| Compound | Symmetry | System | Functional | Remark | Result |
|---|---|---|---|---|---|
| β-Al0.5In0.25Ga1.25O3/β-AlIn0.25Ga0.75O3 on β-Al0.5In0.5GaO3(−201) | - | - | an ML model of a dielectric-dependent hybrid+SOC | this method failed a lab check | valence band offset of β-Al0.5In0.25Ga1.25O3 with respect to β-AlIn0.25Ga0.75O3 0.22 eV |
| Al2 Cu1 Ga1 O5 | No. 31 | (210)-oriented surface | ML-r²SCAN+D4 | - | ionization potential (IP) 4.87 eV |